{"compound": "cubic AsCa3F3", "space_group": "Pm-3m, No. 221", "method": "ML-r²SCAN", "zero-point energy [meV per atom]": 38}
{"compound": "SrCa3F8", "space_group": "Pm-3m", "method": "ML-r²SCAN", "zero-point energy [meV per atom]": 46}
{"compound": "triclinic Ag3AuIr6Rh2", "space_group": "P-1, No. 2", "method": "ML-r²SCAN", "zero-point energy [meV per atom]": 25}
{"compound": "orthorhombic AlF7Th", "space_group": "P212121, No. 19", "method": "ML-r2SCAN+rVV10", "zero-point energy [meV per atom]": 58}
{"compound": "triclinic C14H18Br2N2Pd", "space_group": "P-1, No. 2", "method": "ML-r2SCAN+rVV10", "zero-point energy [meV per atom]": 209}
{"compound": "MgFe2Ta2O8", "space_group": "Amm2", "method": "ML-r2SCAN+U", "zero-point energy [meV per atom]": 66}
{"compound": "SnSb4Mo2Au2Se4", "space_group": "I4/mmm", "method": "ML-r²SCAN", "zero-point energy [meV per atom]": 24}
{"compound": "tetragonal As2BaOSr3", "space_group": "I4mm, No. 107", "method": "ML-r2SCAN+rVV10", "zero-point energy [meV per atom]": 26}
{"compound": "orthorhombic As2Se7Sr10", "space_group": "Pnnm, No. 58", "method": "ML-r²SCAN", "zero-point energy [meV per atom]": 21}
{"compound": "Mg2Sb2O7", "space_group": "Fd-3m", "method": "ML-r²SCAN", "zero-point energy [meV per atom]": 73}
{"compound": "monoclinic AgIrO8S2", "space_group": "C2/m, No. 12", "method": "ML-r²SCAN", "zero-point energy [meV per atom]": 91}
{"compound": "triclinic CsNi3RbSe4", "space_group": "P-1, No. 2", "method": "ML-r2SCAN+rVV10", "zero-point energy [meV per atom]": 27}
{"compound": "monoclinic C5NSr2Zr4", "space_group": "C2/m, No. 12", "method": "ML-r²SCAN", "zero-point energy [meV per atom]": 65}
{"compound": "Sb2P", "space_group": "C2/m", "method": "ML-r2SCAN+rVV10", "zero-point energy [meV per atom]": 27}
{"compound": "orthorhombic HLa2STe4", "space_group": "Amm2, No. 38", "method": "ML-r2SCAN+rVV10", "zero-point energy [meV per atom]": 35}
{"compound": "K2PtO3", "space_group": "Fddd", "method": "ML-r²SCAN", "zero-point energy [meV per atom]": 55}
{"compound": "trigonal BaF6InNi", "space_group": "P312, No. 149", "method": "ML-r2SCAN+U", "zero-point energy [meV per atom]": 39}
{"compound": "SrO2", "space_group": "I4/mmm", "method": "ML-r²SCAN", "zero-point energy [meV per atom]": 52}
{"compound": "hexagonal B2Ni7Tm3", "space_group": "P63/mmc, No. 194", "method": "ML-r²SCAN", "zero-point energy [meV per atom]": 42}
{"compound": "trigonal GaGeLu3", "space_group": "P-31m, No. 162", "method": "ML-r2SCAN+rVV10", "zero-point energy [meV per atom]": 22}
{"compound": "tetragonal Co3Cr8MgO16", "space_group": "P-4m2, No. 115", "method": "ML-r2SCAN+U", "zero-point energy [meV per atom]": 76}
{"compound": "Rb2Tl2Cr2Ge2Se2S7", "space_group": "P-3m1", "method": "ML-r2SCAN+rVV10", "zero-point energy [meV per atom]": 32}
{"compound": "tetragonal Cs2GeS4Zn", "space_group": "P4122, No. 91", "method": "ML-r2SCAN+rVV10", "zero-point energy [meV per atom]": 32}
{"compound": "tetragonal Ca2N4NpSr", "space_group": "I4/mmm, No. 139", "method": "ML-r²SCAN", "zero-point energy [meV per atom]": 54}